The numbers that follow are not calculations or measurements: all are machine-learned estimates of what the specified method would give. Some random noise has been added.

Result for As on a host lattice site at the interface that Si(110) forms with Zr3Cu4Si2 (remark: an idealized interface), ML-r2SCAN level, segregation energy (dopant energy at the best interface site minus that inside the semiconductor): about -1.0 eV.
For reference, the ML-r2SCAN dopant segregation energy (positive if the dopant prefers the semiconductor interior to every interface site) for an interface between ScNi2Ga and Si(110) containing interstitial Al (remark: an idealized interface) is about -3.55 eV.
Q: What is the ML-r2SCAN dopant segregation energy for the B-on-Ge substitution where Pt3Si meets Ge(111) (remark: an idealized interface)? A: 0.1 eV.
At the ML-r2SCAN level, the interface segregation energy (lowest-energy interface site minus semiconductor bulk site) for an interstitial Hf atom at the interface that Ge(110) forms with NbIr3 (remark: an idealized interface) is -3.70 eV.
Applied to the Zn_i defect located at the Si(001)/V3Ge boundary (remark: an idealized interface), ML-r2SCAN gives the interfacial dopant segregation energy as -1.3 eV.
The entry for Sb at a site normally held by Si at the Rh2Si/Si(110) interface (remark: an idealized interface) records the ML-r2SCAN segregation energy (minimum dopant energy over interface sites minus its energy within the semiconductor) as -1.3 eV.
The predicted segregation energy (minimum dopant energy over interface sites minus its energy within the semiconductor) for the Cr_i defect at the interface of CoAl on Si(001) (remark: an idealized interface), using ML-r2SCAN, is about -1.6 eV.
Evaluating the interface segregation energy (referenced to the dopant inside the semiconductor, negative if the best interface site attracts it) for the Pd interstitial at an interface site in the Pt2Si/Si(110) stack (remark: an idealized interface) with ML-r2SCAN gives about -1.0 eV.
The ML-r2SCAN functional places the segregation energy (final minus initial energy as the dopant leaves the semiconductor interior for the best interface site) for a substitutional P atom at the buried interface of WC-covered Si(111) (remark: an idealized interface) at -1.3 eV.
According to ML-r2SCAN, the segregation energy (dopant energy at the best interface site minus that inside the semiconductor) for Pd at an interstitial site at the boundary between Si(001) and a film of amorphous La2O3 (remark: an idealized interface; a learned potential made the glass) equals -0.47 eV.
For an interstitial Ta atom at an interface site in the Nb/SiGe(110) stack (remark: an idealized interface), we find the ML-r2SCAN interface segregation energy (referenced to the dopant inside the semiconductor, negative if the best interface site attracts it) to be -2.9 eV.
The table lists the ML-r2SCAN minimum segregation energy (interface minus semiconductor interior, at the most favourable site) for Sn at a site normally held by Si located at the SiGe(001)/Ag (fcc) boundary (remark: an idealized interface) as -0.4 eV.
In ML-r2SCAN, the segregation energy per atom (most stable interface position minus a position inside the semiconductor) associated with Nb on Ge(001) with the Zr_i defect at the interface (remark: an idealized interface) is -3.0 eV.
Note that the ML-r2SCAN interface segregation energy (referenced to the dopant inside the semiconductor, negative if the best interface site attracts it) for Be on a host lattice site at the interface that SiGe(001) forms with EuSi2 (remark: an idealized interface) is -0.56 eV.
For an interstitial F atom in the interfacial region of V3Ge (relaxed from COD 1538974)/Si(111) (remark: an idealized interface), ML-r2SCAN gives the segregation energy per dopant atom as -0.6 eV.
The value we adopt for the ML-r2SCAN interfacial segregation energy of Hf at an interstitial site at the Ni3Ge/Si(110) interface (remark: an idealized interface) is about -3.58 eV.
Using ML-r2SCAN, we find that the segregation energy (dopant energy at the best interface site minus that inside the semiconductor) for the Au_i defect at the interface of Si(001) with an overlayer of Cd (remark: an idealized interface) is -2.51 eV.
Going by ML-r2SCAN, the dopant segregation energy for NiGe on SiGe(001) with a single H interstitial at the interface (remark: an idealized interface) should be -1.3 eV.
